Estimates, from a fitted model

Columns: ML-estimated fundamental gap [electronvolts]; ML-estimated Debye temperature [K]; ML-estimated Young's modulus [GPa]
BaCdSiS4, 3.74 240 47.5
AlSBr (Pmmn), 4.65 210 28.3
BaSmTlS3 (Cmcm, #63), 2.43 200 59
OsSbS0.6Se0.4, 0.82 350 226
AsClO (Cc, #9), 4.13 190 21.5
BaCa2As2, 1.86 250 56
O2Se2SCl, 3.00 180 18.7
In0.87Ni0.13TaO4, 4.43 450 210
KZn2BiCl2O3, 3.89 220 41.7
Ba3Ru2O5F4, 0.90 290 86
Cu2.04Tl0.05Zn1.06Ge0.95Se4, 1.37 260 73
K3ScP2S8, 2.62 250 29.9
Cd0.196Mg0.004In2.4Ag0.4Te4, 0.71 160 35.8
Hf2N2O, 2.90 400 250
Ba(MgN)2, 2.32 450 144
BaTi0.56Zr0.44O3, 3.23 510 255
MnCdS2, 2.80 240 47.8
Tl2Ge(AsSe3)2, 1.32 150 28.0
Y2Se3, 2.22 250 66
K0.3Li0.7SnSb, 0.33 190 36.3
Li3HoS3, 3.42 380 81
Ca2Mg(BO3)2, 7.41 610 149
Cl3S2SbSn2, 2.00 180 30.3
In0.53Ga0.37Al0.1P, 2.01 360 103